ScCO3 (R-3) | ML-r2SCAN+U and HSE06 | static dielectric constant: 10.3
HgP2 (I4_122) | ML-r2SCAN | static dielectric constant: 19.0
ordered Mg0.6Hg0.4Se (Imm2) | ML-r2SCAN and r2SCAN+rVV10 | static dielectric constant: 11.0
NaGa2Se2S (P2_1) | ML-r2SCANh | static dielectric constant: 8.6
MgPO3F (P21/c) | ML-r2SCAN | static dielectric constant: 5.37
K2PtF6 (P-3m1) | ML-r2SCAN | static dielectric constant: 5.94
MgAsN (Pna2_1) | ML-r2SCANh | static dielectric constant: 8.4
Na14Cd2O9 (P-3) | ML-HSE06 | static dielectric constant: 7.9
Ba6Th3AlP9 (I41/amd) | ML-r2SCAN+rVV10 | static dielectric constant: 27.6
MgGaGeN3 (P3m1) | ML-r2SCAN and HSE06 | static dielectric constant: 9.8
C12H4F6 (C2/c) | ML-r2SCAN | static dielectric constant: 3.62
GaPa3N6 (Cmc2_1) | ML-r2SCANh | static dielectric constant: 32.7